Machine-learning estimates, not calculations

ML-HSE06 run on alpha-alumina, nearest-neighbor Hf_Al–Liᵢ pair finished: complex binding energy for Hf_Al⁰ + Liᵢ⁻ ⇌ (Hf_Al-Liᵢ)⁻ (energy released on pairing) = 2.26 eV